Estimates for ideal, clean interfaces

film of TaC(100) on V2AlC(10-10) / estimated r2SCAN+rVV10 / work of separation 1.6 J m⁻²
film of Pt(100) on Bi2TeO6(110) / estimated r2SCAN+rVV10 (remark: this method failed a lab check: work of separation) / work of separation 1.9 J m⁻²
film of LiTl(110) on trigonal SiO2(01-11) / estimated r2SCAN+rVV10 (remark: this method failed a lab check: work of separation) / work of separation 1.6 J m⁻²
I4/mmm WSi2(001) on Fm-3m AgBr(100) / estimated r2SCAN+rVV10 (remark: this method failed a lab check: work of separation) / work of separation 1.2 J m⁻²
film of t-ZrO2(001) on SiS2(010) / estimated r2SCAN+rVV10 / work of separation 0.2 J m⁻²
film of CuAl(10-1) on Al(110) / estimated r2SCAN+rVV10 / work of separation 2.5 J m⁻²
film of Ca3SiO(001) on Ar(111) / estimated r2SCAN+rVV10 / work of separation 0.2 J m⁻²
film of NiS(11-20) on MgB2(10-11) / estimated r2SCAN+rVV10 / work of separation 2 J m⁻²
film of Ru(10-10) on K2PdCl4(201) / estimated r2SCAN+rVV10 (remark: this method failed a lab check: work of separation) / work of separation 0.8 J m⁻²
Pm-3m CoGa(110) on Pm-3m YAg(111) / estimated r2SCAN+rVV10 / work of separation 2.5 J m⁻²
Cmcm ZrTe5(010) on Fddd TiSi2(001) / estimated r2SCAN+rVV10 / work of separation 0.9 J m⁻²
P213 OsSi(100) on I-42d SiO2(001) / estimated r2SCAN+rVV10 / work of separation 2.6 J m⁻²
film of Au(100) on Ge2As2Te5(0001) / estimated r2SCAN+rVV10 (remark: this method failed a lab check: work of separation) / work of separation 1.1 J m⁻²
film of NdZn(100) on BaO2(001) / estimated r2SCAN+rVV10 (remark: this method failed a lab check: work of separation) / work of separation 5.3 J m⁻²
film of Mo2B(001) on VN(100) / estimated r2SCAN+rVV10 / work of separation 4.2 J m⁻²
film of Bi(0001) on Mo(111) / estimated r2SCAN+rVV10 / work of separation 2.1 J m⁻²